Surrogate-model predictions for possibly hypothetical materials.

compound	symmetry	theory	second-order elastic constant C13 [GPa]
CsCdPuS3	Cmcm	ML-r2SCAN+rVV10	16
In3WF7	R-3m	ML-r2SCAN+rVV10	13